Estimates, from a fitted model

# ML-estimated refractive index; ML-estimated bandgap [electron-volts]; ML-estimated thermal conductivity [W/(m K)]; ML-estimated hardness H [GPa]; ML-estimated Debye temperature Θ_D [K]
Mo1 O6 Se1 is 2.0 3.01 3.51 3.7 323
Ni1 O8 V2 Zn2 is 2.1 2.19 2.33 7.0 474
CdSn0.5Si0.5P2 is 3.2 1.85 5.01 6.3 323
Cr1 K3 N1 O3 is 1.7 2.80 1.31 1.8 284
F1 H4 Na2 O4 Y1 is 1.5 6.30 2.14 2.1 388
Cl8 Co3 Zn1 is 1.8 3.84 1.90 1.5 207
AlLiBr4 is 1.7 6.07 0.83 0.66 148
I1 O1 Sb1 is 2.6 2.27 1.51 1.4 157